Estimates, from a fitted model

For each compound: ML-estimated lattice thermal conductivity [W m⁻¹ K⁻¹]; ML-estimated thermal conductivity [W/(m K)]
Fe0.33NbS0.2Se1.8 = 3.76 2.14
EuNi2Pb = 2.63 11.9
Rb5Mn6InSe10 = 0.86 0.93
Na3BiS3 = 0.87 0.91
SrAgN = 3.00 2.66
Pnma BaP4S2 = 1.74 1.76
Mg2Si2Yb = 4.37 5.2
Ba2TiSe2S2 = 0.91 0.66
Imm2 Cu2Ga0.04Ge0.96Se3 = 2.30 1.72
F-43m InAs0.11Sb0.89 = 6.2 6.0
Cu3SiSb10 = 1.80 3.59
KDySiS4 = 1.45 1.39
MoCuO2 = 15.6 7.0
Pr3HfNb15Ga3Sb11 = 3.82 5.3
RbTe6In3Ag2 = 0.53 0.454
SmCuSb1.6As0.4 = 2.19 15.5
Ba0.74Sn0.26S = 1.03 0.92
Sr2CdSb2 = 0.95 0.97
CuIn0.5Al0.5Te2 = 4.28 2.97
As0.2P2RuSe0.8 = 10.1 8.4
YbZn2Bi2 = 2.15 1.92
Ta3Sb2S6 = 4.41 4.18
Ag2CdSnTe4 = 0.85 1.03
RbLaGeS4 = 0.91 1.05